Estimated by a model fitted to DFT

One Mn atom in an interstitial position in the first coordination shell of a single Li interstitial in monoclinic HfO2 (P21/c) was studied in estimated HSE06, where its binding energy (positive if they attract) (Li_i(+1) + Mn_i(+2) → Li_i–Mn_i(+3)) equals -0.29 eV.
Within ML-HSE06, substitutional Ta on the Mo site and one Ga atom in place of a host Mo atom on neighbouring sites in bulk 2H-MoS2 is found to have a binding energy (positive if they attract) (between neutral defects) of 0.21 eV.
Si on the Ga sublattice with Nb at a site normally held by Ga as its nearest neighbour in hexagonal GaN was studied in ML-estimated HSE06, where its fixed-charge binding energy for Nb_Ga(0) + Si_Ga(+1) → Nb_Ga–Si_Ga(+1) equals 0.13 eV.
The Be_Si-V_Si pair in alpha-quartz SiO2 (P3221) was studied in ML-HSE06, where its equilibrium binding energy at mid-gap equals 1.24 eV.